Read every value below as a machine-learned estimate of what the stated method would give, not as a calculation or measurement. Some random noise has been added.

In the ML-predicted r2SCAN description of Ga occupying one Si site at the plane of contact between La2Ni3 and Si(001) (remark: an idealized interface), the segregation energy (minimum dopant energy over interface sites minus its energy within the semiconductor) is -0.8 eV.
The defect binding energy (pair and separate parts all uncharged, positive means bound) obtained with ML-predicted HSE06 for SiGe, ordered as zinc blende (the real alloy is random) with a single Cu interstitial sitting right next to an extra Al atom between lattice sites is 1.1 eV.
Modelling corundum-type Al2O3(0001) coated with Ag(001), with B at a dose of 1.0e15 cm^-2 at the boundary (remark: this method failed a lab check: a work of adhesion's change between two substrates) with ML-predicted r2SCAN+rVV10, one finds that the relaxed separation work (lower of the values for leaving the impurity on the film or on the substrate) is 1.41 J/m2.
[ML-predicted HSE06] The neutral complex binding energy for the Ag_i defect and Mg occupying one Zn site side by side in zinc-blende ZnSe is 0.6 eV.
Q: What is the ML-predicted HSE06 binding energy (drop in energy from two distant neutral defects to one neutral pair) for a pair of adjacent defects in zinc-blende ZnSe comprising Cd substituting for Zn and the Co-on-Zn substitution? A: about 1.13 eV.
